Estimated by a model fitted to DFT

* C2/m Ni3Sn4(001) on I4/mmm WSi2(001): ML-estimated r2SCAN+rVV10 ideal work of separation 2.42 J m-2
* Sc (0001) in contact with TiO2-terminated BaTiO3 (001) (cubic perovskite type): ML-estimated r2SCAN+rVV10 (remark: this method failed a lab check: a work of adhesion's change between two substrates) ideal work of separation 3.17 J m-2
* NbP (101) (I4_1md) grown on SnS2 (0001) (P-3m1): ML-estimated r2SCAN+rVV10 (remark: this method failed a lab check: work of separation) ideal work of separation 2.07 J m-2
* P63/mmc Ta4AlC3(0001) on Pm-3m KMgF3(100): ML-estimated r2SCAN+rVV10 (remark: this method failed a lab check: work of separation) ideal work of separation 0.78 J m-2
* MgSiN2 (010) (Pna2_1) grown on GaN (11-20) (P6_3mc): ML-estimated r2SCAN+rVV10 ideal work of separation 4.08 J m-2
* BaPbO3 (100) (Imma) grown on NbRuSb (110) (F-43m): ML-estimated r2SCAN+rVV10 ideal work of separation 3.75 J m-2
* BaSi2O5 (100) (Pnma) grown on Bi2O2Se (101) (I4/mmm): ML-estimated r2SCAN+rVV10 ideal work of separation 0.45 J m-2
* Ti2InN (0001) (P6_3/mmc) grown on Cr3C (010) (Pnma): ML-estimated r2SCAN+rVV10 ideal work of separation 5.97 J m-2